Rough figures, taken from calculations and perturbed at random.

Q: What is the approximate HSE06 charge-state transition level (3-/4-) referenced to the VBM for a substitutional Zr impurity at the Al site paired with a substitutional Ge impurity at the Al site in alpha-Al$_{2}$O$_{3}$ (R$\bar{3}$c, No. 167) (remark: some electrons of Ge_Al–Zr_Al(-3) may be the host's own; some electrons of Ge_Al–Zr_Al(-4) may be the host's own; Ge_Al–Zr_Al(-4) may not be converged; the host may rearrange around Ge_Al–Zr_Al(-4))? A: 8.48 eV.
[approximate r2SCAN+rVV10 with HSE06 band edges] The Φ$_{Bp}$ for ZrAl$_{3}$(001) on Co$_{3}$O$_{4}$(100) (remark: this method failed a lab check: a barrier's change between two metals on one substrate) is about 1.63 eV.
If approximate r2SCAN+rVV10 is used for 1L-ZrSe$_{2}$ on a Rh(100) electrode, the resulting ideal work of separation (unrelaxed) is about 1.7 J/m^2.
Applied to the interface between SnTi and HfO$_{2}$ (remark: a learned potential made the glass), approximate r2SCAN gives the work of separation W$_{sep}$ without relaxation as 1.84 J/m^2.
Note on the In$_{0.75}$Ga$_{0.25}$As$_{0.375}$P$_{0.625}$–InAsP (P fraction 0.625) heterointerface, (110) orientation, at the in-plane lattice constant of InP: barrier height for holes going from In$_{0.75}$Ga$_{0.25}$As$_{0.375}$P$_{0.625}$ to InAs$_{0.375}$P$_{0.625}$ with approximate HSE06 + spin-orbit coupling is 0.19 eV.
In the approximate r2SCAN+rVV10 with HSE06 band edges description of a bilayer with antimonene on top of SnS$_{2}$ (remark: unreliable, as it has next to no gap; this method failed a lab check: barrier for holes), the barrier height for holes going from SnS$_{2}$ to antimonene is -1.8 eV.
The approximate HSE06 value of the site energy when replacing gallium in the second atomic layer of Al$_{0.25}$Ga$_{0.75}$As, with the main interface site taken as zero for interfacial Ge occupying Al or Ga lattice sites in the Al$_{0.25}$Ga$_{0.75}$As/GaAs(001) heterostructure (1.56×10¹⁴ per cm²) is 0.00 eV.
In the approximate r2SCAN (Ansatz, on a learned potential's structure, coarse mesh) description of a Σ9(114) GB in tungsten with interstitial O at site 1 in a 2-fold supercell, the GB segregation energy E$_{seg}$ per defect is about -2.4 eV.
With approximate r2SCAN, the activation energy for diffusion (E$_{a}$) for Mo migration by the vacancy mechanism in Nb (Im-3m, bcc, on Nb's site, paired with a vacancy of Nb) is 4.2 eV.
The partitioning energy (bulk Si$_{0.5}$Ge$_{0.5}$ minus bulk Ge) that approximate r2SCAN assigns to P in place of Ge or Si at the interface of Si0.5Ge0.5 on Ge(001) (1.55×10¹⁴ per cm²) (remark: the alloy is an ordered stand-in) is -0.27 eV.
With approximate HSE06, the ΔE$_{m}$ ([1 0 1] direction) for diffusion of interstitial W in monoclinic ZrO$_{2}$ (P2$_{1}$/c, No. 14, q=+2) is about 3.33 eV.
The barrier height for electrons going from SrSb$_{2}$O$_{6}$ to MoS$_{2}$ for a rhombohedral MoS$_{2}$(0001)/SrSb$_{2}$O$_{6}$(11$\bar{2}$0) stack, according to approximate r2SCAN+rVV10 with HSE06 band edges, is -0.8 eV.
For reference, the approximate HSE06 metastable charge-state transition level (2+/1+) referenced to the VBM for Ga on Si's site next to N on O's site in alpha-quartz SiO2 (P3221) is about 0.85 eV.
With the approximate HSE06 functional, the E$_{m}$ (3D) for diffusion of interstitial B in ordered zinc-blende SiGe (F$\bar{4}$3m, No. 216, q=-1) works out to 0.7 eV.
In the approximate r2SCAN description of S replacing As at the interface between In$_{0.25}$Ga$_{0.75}$As and the GaAs(001) substrate (0.78×10¹⁴ per cm²), the segregation energy E$_{seg}$ from the GaAs interior is about -0.10 eV.
Within the approximate r2SCAN approximation, the E$_{m}$ (3D) for diffusion of interstitial Ar in indium phosphide InP (q=0) takes the value 0.6 eV.
If approximate r2SCAN (VASP, relaxed, k points: 4) is used for As for Si in plane 5 (site 1, with 2 Ge and 2 Si as neighbours) at a contact of amorphous Ti0.50(Si,Ge)0.50 on Si0.5Ge0.5, sample 2, the resulting ΔΦ$_{Bn}$ is about -0.56 eV.
